Estimates, from a fitted model

Table. ML-estimated direct gap [eV].
GdSrAgS3: 2.8
Mn2Se5Ga2: 1.4
Co(GeAs)3: 0.58
Sn3P3Ir: 1.1
GaP0.9Bi0.1: 1.7
Te3P2: 0.8
Ba0.55Ca0.45TiO3: 3.8
CsCa0.97Tm0.03Cl1.5Br1.5: 6.9
IrSi3Sb3: 1.1
Ge0.04Sn0.96S: 1.3
SrHoAgS3: 2.9
Cr1.8Fe7.2S8: 0.8
TlDyS2: 2.9
BiSeBr0.3Cl0.7: 1.7
SrSe3: 1.6
Br6SiTl2: 3.3